Estimates for ideal, clean interfaces

1. V3Sn(100)/SrSe(100) interface: estimated r2SCAN+rVV10 (remark: this method failed a lab check: work of separation) work of separation 0.98 J m⁻²
2. WSi2(110)/bcc W(110) interface: estimated r2SCAN+rVV10 work of separation 5.26 J m⁻²